crystal & symmetry & case & method & result \\
\hline
Ag$_{2}$Ga$_{2}$SeS$_{3}$ & C2, #5 & - & ML-r2SCAN+rVV10 & average LTC at room temperature excluding isotope scattering, from r2SCAN Boltzmann transport calculations 0.7 W m-1 K-1 \\
In$_{27}$BiP$_{26}$ & C2/m, #12 & at 300 K & ML-r2SCAN+rVV10 & phonon thermal conductivity of the isotopically pure crystal 14 W m-1 K-1 \\